ML-r²SCAN+U predicts that Mo1 O5 P1 in Cc, monoclinic has a lattice vibrational free energy at 200 K of 82.8 meV/atom.